SrNb2V2O11 (Cm) by ML-HSE06 hybrid DFT -> predicted band-gap energy 3.62 eV